Estimates for ideal, clean interfaces

P-3m1 MgI2(01-11) on Pnma BaBr2(001) was studied in ML-estimated r2SCAN+rVV10, where its work of separation equals 0.29 J/m².